Surrogate-model predictions

tetragonal SrO$_2$ (001)/cubic Cs$_2$PbCl$_6$ (110) interface by ML-estimated r²SCAN+rVV10 → work of separation 0.2 J/m²
face-centered cubic Au (110)/orthorhombic SrZrO$_3$ (001) interface by ML-estimated r²SCAN+rVV10 (remark: this method failed a lab check: work of separation) → work of separation 1.1 J/m²
Cu(111) on NbC(001) (rock salt structure) by ML-estimated r²SCAN+rVV10 (remark: this method has passed no lab check, and failed one on pairs that react) → work of separation 2.4 J/m²
tetragonal Zr$_2$Si (101)/hexagonal MgB$_2$ (0001) interface by ML-estimated r²SCAN+rVV10 → work of separation 4.7 J/m²
orthorhombic PtGe$_2$ (110)/cubic GaSb (110) interface by ML-estimated r²SCAN+rVV10 (remark: this method failed a lab check: work of separation) → work of separation 0.9 J/m²
fcc Cu (111)/β-CdUO$_4$ (010) interface by ML-estimated r²SCAN+rVV10 (remark: this method failed a lab check: work of separation) → work of separation 1.1 J/m²
3C-Ag (110)/tetragonal Ti$_3$Ge (110) interface by ML-estimated r²SCAN+rVV10 → work of separation 2.3 J/m²
OsO$_2$ (101) with a W (110) overlayer by ML-estimated r²SCAN+rVV10 (remark: this method has passed no lab check, and failed one on pairs that react) → work of separation 4.5 J/m²